Surrogate-model predictions

- cubic YZn (100)/cubic CaS (100) interface: estimated r2SCAN+rVV10 (remark: this method failed a lab check: work of separation) ideal work of separation 0.9 J/m2
- Cmcm HfSi2(021) on Fm-3m Pt(111): estimated r2SCAN+rVV10 ideal work of separation 4.6 J/m2
- W5Si3-type V$_5$Si$_3$ (100)/cubic ZrN (100) interface: estimated r2SCAN+rVV10 ideal work of separation 4.7 J/m2
- tetragonal Mo$_5$Si$_3$ (100)/cubic Lu$_2$Ti$_2$O$_7$ (100) interface: estimated r2SCAN+rVV10 (remark: this method failed a lab check: work of separation) ideal work of separation 1.5 J/m2
- fcc Cu (111)/CrVO4-type InVO$_4$ (010) interface: estimated r2SCAN+rVV10 (remark: this method failed a lab check: work of separation) ideal work of separation 1.1 J/m2
- inverse perovskite Ti$_3$AlN (110)/rhombohedral KHoS$_2$ (10$\bar{1}$4) interface: estimated r2SCAN+rVV10 (remark: this method failed a lab check: work of separation) ideal work of separation 2 J/m2
- orthorhombic GdAlO$_3$ (100)/trigonal Te (10$\bar{1}$0) interface: estimated r2SCAN+rVV10 ideal work of separation 0.3 J/m2
- cubic GeTe (100)/cubic TlBr (100) interface: estimated r2SCAN+rVV10 ideal work of separation 0.2 J/m2
- tetragonal BaZrN$_2$ (001)/cubic PbS (110) interface: estimated r2SCAN+rVV10 ideal work of separation 0.7 J/m2
- Im-3m Fe(111) on Fm-3m Pd(110): estimated r2SCAN+rVV10 ideal work of separation 4 J/m2
- P63/mmc Nb2GaC(10-10) on Aem2 Ta3S2(010): estimated r2SCAN+rVV10 ideal work of separation 1.2 J/m2
- tetragonal CuAlS$_2$ (101)/rhombohedral Ba$_3$Nb$_2$O$_8$ (01$\bar{1}$2) interface: estimated r2SCAN+rVV10 ideal work of separation 1.2 J/m2
- cubic HfW$_2$ (110)/trigonal Te (10$\bar{1}$0) interface: estimated r2SCAN+rVV10 (remark: this method failed a lab check: work of separation) ideal work of separation 3.4 J/m2
- cubic YPo (100)/D03 LaMg$_3$ (111) interface: estimated r2SCAN+rVV10 ideal work of separation 0.9 J/m2
- B1 TbTe (100)/cubic La (111) interface: estimated r2SCAN+rVV10 ideal work of separation 1.3 J/m2
- hexagonal Nb$_2$AlC (10$\bar{1}$0)/orthorhombic CaSO$_4$ (100) interface: estimated r2SCAN+rVV10 (remark: this method failed a lab check: work of separation) ideal work of separation 0.5 J/m2
- Cmcm ZrSi2(010) on I-42d AgInTe2(110): estimated r2SCAN+rVV10 (remark: this method failed a lab check: work of separation) ideal work of separation 1.7 J/m2
- cubic LaH$_2$ (110)/orthorhombic AgCuS (010) interface: estimated r2SCAN+rVV10 (remark: this method failed a lab check: work of separation) ideal work of separation 1.5 J/m2
- cubic ZnS (110)/trigonal SnS$_2$ (0001) interface: estimated r2SCAN+rVV10 ideal work of separation 0.2 J/m2
- orthorhombic AlO$_2$H (100)/tetragonal PbClF (001) interface: estimated r2SCAN+rVV10 ideal work of separation 0.3 J/m2
- Os (0001)/Sb$_2$O$_3$ (100) (valentinite type): estimated r2SCAN+rVV10 (remark: this method failed a lab check: a work of adhesion's change between two substrates) ideal work of separation 0.8 J/m2
- hexagonal CaAgAs (10$\bar{1}$0)/B1 MgO (100) interface: estimated r2SCAN+rVV10 ideal work of separation 0.6 J/m2
- Co (0001)/Ti-terminated Ti$_2$SC (0001) (211 MAX type): estimated r2SCAN+rVV10 (remark: this method has passed no lab check, and failed one on pairs that react) ideal work of separation 4.7 J/m2
- cubic ZnAl$_2$O$_4$ (100)/trigonal SnSe$_2$ (0001) interface: estimated r2SCAN+rVV10 ideal work of separation 0.3 J/m2